* Sn(100)/1L antimonene: ML-r2SCAN+rVV10 with HSE06 band edges (remark: this method failed a lab check) n-type barrier height 0.74 eV
* Zn(10-10)/1L GaS: ML-r2SCAN+rVV10 with HSE06 band edges (remark: this method failed a lab check) n-type barrier height 0.74 eV
* monolayer ZrS2 on Cr(110): ML-r2SCAN+rVV10 with HSE06 band edges (remark: this method failed a lab check) n-type barrier height 0.65 eV
* Pt(110)/1L PdSe₂: ML-r2SCAN+rVV10 with HSE06 band edges (remark: this method failed a lab check) n-type barrier height 1.00 eV
* VS₂/1L PdS₂: ML-r2SCAN+rVV10 with HSE06 band edges (remark: this method failed a lab check) n-type barrier height 1.44 eV
* TiN(110)/1L h-BN: ML-r2SCAN+rVV10 with HSE06 band edges (remark: this method failed a lab check) n-type barrier height 1.42 eV
* PdTe₂/1L ZrS₃: ML-r2SCAN+rVV10 with HSE06 band edges (remark: this method failed a lab check) n-type barrier height 0.25 eV
* Tl(0001)/1L ZrSe₂: ML-r2SCAN+rVV10 with HSE06 band edges (remark: this method failed a lab check) n-type barrier height 0.21 eV
* Tl(10-10)/1L HfSe₂: ML-r2SCAN+rVV10 with HSE06 band edges (remark: this method failed a lab check) n-type barrier height 0.18 eV
* monolayer BiOCl on Au(100): ML-r2SCAN+rVV10 with HSE06 band edges (remark: this method failed a lab check) n-type barrier height 0.00 eV
* Ag(100)/1L ZrSe₃: ML-r2SCAN+rVV10 with HSE06 band edges (remark: this method failed a lab check) n-type barrier height 0.33 eV
* monolayer SnS2 on In(001): ML-r2SCAN+rVV10 with HSE06 band edges (remark: this method failed a lab check) n-type barrier height 0.20 eV
* Fe(110)/1L MoSe₂: ML-r2SCAN+rVV10 with HSE06 band edges (remark: this method failed a lab check) n-type barrier height 0.79 eV
* Re(0001)/1L phosphorene: ML-r2SCAN+rVV10 with HSE06 band edges (remark: this method failed a lab check) n-type barrier height 0.54 eV
* PdBi₂/1L ZrSe₂: ML-r2SCAN+rVV10 with HSE06 band edges (remark: this method failed a lab check) n-type barrier height 0.22 eV
* Ta(110)/1L PbI₂: ML-r2SCAN+rVV10 with HSE06 band edges (remark: this method failed a lab check) n-type barrier height 1.12 eV